These calculated values have been blurred a little, so none is exact

* Al2O3 [C2/m], H migration by the interstitial mechanism, θ-phase, charge +1: approximate DFT (r2SCAN) migration energy along [0 1 0] 0.16 eV
* baddeleyite-type HfO2, complex of N on the O site and N on the O site: approximate hybrid DFT (HSE06) pairing energy (neutral defects, positive = bound) 2.09 eV